Surrogate-model predictions for known or invented materials (not simulated directly):

crystal	space group	functional	remark	result
Ba2MgPd3In4	P-4m2	ML-r2SCAN	-	plasma frequency 4.18 eV
amorphous Hf0.8Si0.2O2 on Si	-	ML-r2SCAN with hybrid band edges	a learned potential made the glass; this method failed a lab check	conduction band discontinuity ΔEc (positive if higher in Hf0.8Si0.2O2) 1.68 eV